bilayer MoCBr
functional: ML-r2SCAN+rVV10
remark: this method failed a lab check
interfacial work of separation: 0.30 J/m²

FeW2N2S2 (2L)
functional: ML-r2SCAN+rVV10
remark: this method failed a lab check
interfacial work of separation: 0.36 J/m²

bilayer Zr2GeAsTe2
functional: ML-r2SCAN+rVV10
remark: this method failed a lab check
interfacial work of separation: 0.41 J/m²

PdVTe4 (2L)
functional: ML-r2SCAN+rVV10
remark: this method failed a lab check
interfacial work of separation: 0.44 J/m²

bilayer WS2 (group 160)
functional: ML-r2SCAN+rVV10
remark: this method failed a lab check
interfacial work of separation: 0.34 J/m²

YCl3 (2L)
functional: ML-r2SCAN+rVV10
remark: this method failed a lab check
interfacial work of separation: 0.15 J/m²

bilayer RhNiNb4
functional: ML-r2SCAN+rVV10
remark: this method failed a lab check
interfacial work of separation: 0.39 J/m²

NiON2 (2L)
functional: ML-r2SCAN+rVV10
remark: this method failed a lab check
interfacial work of separation: 0.37 J/m²

HfBi2Se4 (2L)
functional: ML-r2SCAN+rVV10
remark: this method failed a lab check
interfacial work of separation: 0.29 J/m²

MnFeTe3 (2L)
functional: ML-r2SCAN+rVV10
remark: this method failed a lab check
interfacial work of separation: 0.39 J/m²

Ta4In2SSe12 (2L)
functional: ML-r2SCAN+rVV10
remark: this method failed a lab check
interfacial work of separation: 0.30 J/m²

CuTe2Cl (2L)
functional: ML-r2SCAN+rVV10
remark: this method failed a lab check
interfacial work of separation: 0.33 J/m²